tetragonal GeVO4 (space group I4_1md, tetragonal) by ML-HSE06 => electronic polarizability 8.4 Å³ per formula unit
triclinic ErHfPt4Si2 (space group P-1, triclinic) by ML-r2SCAN => ratio of bulk to shear moduli (K/G) 2.47